ML-DFT-HSE06 gives F2In4OSSb2 (C2) a predicted E_gap of 0.49 eV.
ML-r2SCAN+U+rVV10 gives Tl2CrSbS6 (C2/m) a formation energy of -0.45 eV per atom.
ML-DFT-r2SCAN gives the (0001) face of Al13La7 (P-3m1) a WF of 2.82 eV.
ML-DFT-r2SCAN predicts that Fe5Ni3Pd2Pt5 (Imm2) has an ω_p of 4.84 eV.